Q: What does ML-RPBE give for the (211) face of Ti5B2Te in I4/mcm?
A: The ΔE_CO* (RPBE) is -2.87 eV.

Task: estimate the ML-r2SCAN result for the (110) face of LiMg3Rh2 in Fd-3m.
Answer: γ_surf 1.24 J/m2

Task: estimate the ML-r2SCAN+rVV10 result for the CoSi2(110)–1L-phosphorene interface.
Answer: unrelaxed work of separation W_sep 1.93 J/m2

Task: estimate the ML-HSE06 result for Cu2O(LaO3) in P21/c.
Answer: optical permittivity ε_opt 5.53

Q: What does ML-r2SCAN give for Sc3WRu4 in Im-3m?
A: The E_f is -0.50 eV per atom.

Q: What does ML-r2SCAN with HSE06's shift give for melt-quenched amorphous 57Nb2O5-19Ta2O5-16Al2O3-8Lu2O3 (mol%) (remark: a learned potential made the glass; this method failed a lab check)?
A: The estimated Eg (Tauc) is 4.33 eV.

Task: estimate the ML-r2SCAN+rVV10 result for amorphous Nb78Ti22 oxide (remark: a learned potential made the glass).
Answer: Young's modulus 75 GPa

Task: estimate the ML-r2SCAN+U and HSE06 result for Ni2MoO6 in P6322.
Answer: optical permittivity ε_opt 7.15

Task: estimate the ML-DD-RSH-CAM result for Ag vacancy in Ag2ZnGeS4 in I-42m (remark: further charges may be stable).
Answer: transition level ε(0/-) measured from the VBM 0.13 eV

Task: estimate the ML-r2SCAN+rVV10 result for Al(001) on VC(001) (rock salt structure) (remark: this method failed a lab check).
Answer: W_sep 1.87 J/m2

Task: estimate the ML-r2SCAN result for amorphous Ag16S84 (remark: a learned potential made the glass).
Answer: static k value 11.1

Q: What does ML-PBEsol give for HfAl13Fe10Ni3 in R3m?
A: The compression modulus is 171 GPa.

Task: estimate the ML-r2SCAN result for a-SiO2/a-HfO2 (oxide layer: 75% P + 25% Ta) (remark: a learned potential made the glass; this method failed a lab check; the HfO2 is largely crystalline).
Answer: threshold voltage shift ΔVth -0.524 V

Task: estimate the ML-r2SCAN with HSE06 band edges result for a vacant sodium site in NaBiSe2 in R-3m (optimal growth conditions for forming the defect) (remark: further charges may be stable).
Answer: E_form (EF at midgap) 0.19 eV

Q: What does ML-r2SCAN with HSE06 band edges give for a native strontium interstitial in SrCaP2 in P-62m (optimal growth conditions for forming the defect) (remark: further charges may be stable)?
A: The E_form (EF at midgap) is 3.29 eV.

Task: estimate the ML-r2SCAN result for the (110) face of cubic perovskite GdAlO3 (from the bulk band edges).
Answer: E_vac − E_VBM 6.89 eV

Q: What does ML-r2SCAN+rVV10 give for the (210) face of PdSe in P42/mmc?
A: The E_vac − E_VBM is 5.52 eV.

Task: estimate the ML-RPBE result for the (101) face of HfPt2Ag in Pmmn.
Answer: ΔE_CO* (RPBE) -1.09 eV

Q: What does ML-r2SCAN with hybrid band edges give for 4H-SiC with an a-Ga0.8Si0.2O1.16N0.29 overlayer (remark: a learned potential made the glass; this method failed a lab check)?
A: The Ec(Ga0.8Si0.2O1.16N0.29) - Ec(4H-SiC) is -0.58 eV.

Task: estimate the ML-r2SCAN+rVV10 result for trigonal SiTe2(0001) grown on tetragonal Ti4O5(101) (remark: this method failed a lab check).
Answer: W_sep 2.61 J/m2

Task: estimate the ML-r2SCAN with HSE06 band edges result for Se vacancy in Li2HgGeSeS3 in Cm (in the growth that favours it most) (remark: further charges may be stable).
Answer: E_form (EF at midgap) 1.39 eV

Q: What does ML-r2SCAN+rVV10 with HSE06 band edges give for F-43m CdS(100) on Pnma SrSnO3(010)?
A: The Ev(CdS) - Ev(SrSnO3) is 0.68 eV.

Task: estimate the ML-r2SCAN result for ZrVSi on Ge(111).
Answer: interfacial energy σ 0.38 J/m2

Q: What does ML-r2SCAN+rVV10 give for amorphous Ti72Al15Si13 oxide (remark: a learned potential made the glass)?
A: The mass density (ρ) is 3.57 g/cm³.